Estimates for ideal, clean interfaces

ML-estimated r²SCAN+rVV10 gives ZrRh₃ (100) (Pm3̄m) with a Ni₃Sn₄ (100) (C2/m) overlayer a W_sep of 3.7 J m-2.
ML-estimated r²SCAN+rVV10 predicts that PtTe (0001) (R3̄m) with a PrB₆ (111) (Pm3̄m) overlayer has a W_sep of 0.7 J m-2.
ML-estimated r²SCAN+rVV10 gives Al (100) (Fm3̄m) with a HfB₁₂ (100) (Fm3̄m) overlayer a W_sep of 3 J m-2.
ML-estimated r²SCAN+rVV10 gives Gd₃GaO₆ (110) (Cmc2₁) with a HoTe (100) (Fm3̄m) overlayer (remark: this method failed a lab check: work of separation) a W_sep of 0.9 J m-2.
ML-estimated r²SCAN+rVV10 predicts that Mo₂C (111) (Pbcn) with a Mo₃Te₄ (101̄1) (R3̄) overlayer has a W_sep of 2.3 J m-2.
ML-estimated r²SCAN+rVV10 gives ZrRu (100) (Pm3̄m) with a Ti₅Te₄ (100) (I4/m) overlayer a W_sep of 2.6 J m-2.
ML-estimated r²SCAN+rVV10 predicts that SiC (110) (F4̄3m) with a Ba₂Nb₅O₉ (001) (P4/mmm) overlayer (remark: this method failed a lab check: work of separation) has a W_sep of 2 J m-2.
ML-estimated r²SCAN+rVV10 predicts that Pd₂₀Te₇ (112̄0) (R3̄) with a WC (101̄0) (P6̄m2) overlayer has a W_sep of 2.7 J m-2.
ML-estimated r²SCAN+rVV10 predicts that AgScO₂ (011̄2) (R3̄m) with a Th (110) (Fm3̄m) overlayer (remark: this method failed a lab check: work of separation) has a W_sep of 2.5 J m-2.
ML-estimated r²SCAN+rVV10 predicts that I4/mmm Pt2Si(112) on Fm-3m NaBr(100) (remark: this method failed a lab check: work of separation) has a W_sep of 0.4 J m-2.
ML-estimated r²SCAN+rVV10 predicts that Pt₃Ge (101) (I4/mcm) with a HfB₂ (0001) (P6/mmm) overlayer has a W_sep of 5.5 J m-2.
ML-estimated r²SCAN+rVV10 predicts that Cu (110) (Fm3̄m) with a ZrB₁₂ (100) (Fm3̄m) overlayer has a W_sep of 3.3 J m-2.
ML-estimated r²SCAN+rVV10 predicts that Re (0001) bonded to Ti-terminated PbTiO₃ (100) (remark: this method failed a lab check: a work of adhesion's change between two substrates) has a W_sep of 2 J m-2.
ML-estimated r²SCAN+rVV10 gives MgAg (111) (Pm3̄m) with a LaPb₃ (111) (Pm3̄m) overlayer a W_sep of 1.5 J m-2.
ML-estimated r²SCAN+rVV10 predicts that NbRu (110) (P4/mmm) with a TiGe₂ (010) (Fddd) overlayer has a W_sep of 3.5 J m-2.
ML-estimated r²SCAN+rVV10 gives ScSi (010) (Cmcm) with an AuZn (110) (Pm3̄m) overlayer a W_sep of 2.4 J m-2.